However they are worded, all statements below give machine-learned estimates of the named method's results, not calculations or measurements. Some random noise has been added.

In this work, the interface segregation energy (referenced to the dopant inside the semiconductor, negative if the best interface site attracts it) for an interface between CaSi and Si(110) containing a single oxygen interstitial (remark: an idealized interface) at the estimated r2SCAN level is -2.1 eV.
For reference, the estimated r2SCAN interfacial segregation energy for the a-Al0.9Mg0.1O1.45/SiGe(100) heterointerface hosting tin at a site normally held by Si (remark: an idealized interface; a learned potential made the glass) is about -0.2 eV.
With exchange and correlation described by estimated r2SCAN, the segregation energy (dopant energy at the best interface site minus that inside the semiconductor) for an interstitial carbon atom sitting between the a-Al0.6Hf0.4O1.7 film and the SiGe(100) surface (remark: an idealized interface; a learned potential made the glass) is about -0.9 eV.
The segregation energy (energy change on moving the dopant from inside the semiconductor to its most stable interface site) that estimated r2SCAN assigns to the Ti_i defect at the interface of Si(111) with an overlayer of TiAl3 (remark: an idealized interface) is about -1.77 eV.
The entry for the Mn_i defect at the interface of a-La0.8Si0.2O1.6 on Si(100) (remark: an idealized interface; a learned potential made the glass) records the estimated r2SCAN minimum segregation energy (interface minus semiconductor interior, at the most favourable site) as 0.1 eV.
The estimated r2SCAN prediction for the best-site segregation energy of selenium on the Ge sublattice at the Ge(111) face beneath a layer of Al (remark: an idealized interface) is about -2.66 eV.
Applied to an interstitial zirconium atom located at the Si(100)/NbCo2Ga (relaxed from COD 1524143) boundary (remark: an idealized interface), estimated r2SCAN gives the interfacial segregation energy as -3.9 eV.
In the case of a single arsenic atom replacing Si at the Si(100) face beneath a layer of a-Ga0.7La0.3O1.5 (remark: an idealized interface; a learned potential made the glass), the segregation energy (best interface site versus semiconductor bulk, negative values favour pile-up) from estimated r2SCAN is about -0.5 eV.
Applied to the lithium interstitial at the interface of Si(100) with an overlayer of AuCu3 (remark: an idealized interface), estimated r2SCAN gives the segregation energy per dopant atom as -0.6 eV.
The estimated r2SCAN value of the dopant segregation energy (best interface site relative to the semiconductor interior, negative if the interface is preferred) for an extra oxygen atom between lattice sites at the junction of TiPdGe and SiGe(100) (remark: an idealized interface) is about -0.5 eV.
In estimated r2SCAN, the dopant segregation energy associated with indium occupying one Si site at the junction of ErSi and Si(110) (remark: an idealized interface) is about -1.0 eV.
For the segregation energy (final minus initial energy as the dopant leaves the semiconductor interior for the best interface site) of an interstitial hafnium atom at the Mo/Ge(111) interface (remark: an idealized interface), estimated r2SCAN yields -3.2 eV.
For the interface segregation energy (lowest-energy interface site minus semiconductor bulk site) for phosphorus at a site normally held by Ge at the plane of contact between Os and Ge(111) (remark: an idealized interface), the estimated r2SCAN value is -1.77 eV.
Estimated segregation energy (final minus initial energy as the dopant leaves the semiconductor interior for the best interface site) for one molybdenum atom in an interstitial position at the plane of contact between Ga and Si(110) (remark: an idealized interface) (estimated r2SCAN): -2.11 eV.
In this work, the dopant segregation energy (positive if the dopant prefers the semiconductor interior to every interface site) for antimony at a site normally held by Si at the junction of VGe2 and SiGe(110) (remark: an idealized interface) at the estimated r2SCAN level is about -1.2 eV.
The segregation energy per atom (most stable interface position minus a position inside the semiconductor) that estimated r2SCAN assigns to one iron atom in an interstitial position located at the SiGe(100)/ScGe (CrB type) boundary (remark: an idealized interface) is -1.6 eV.
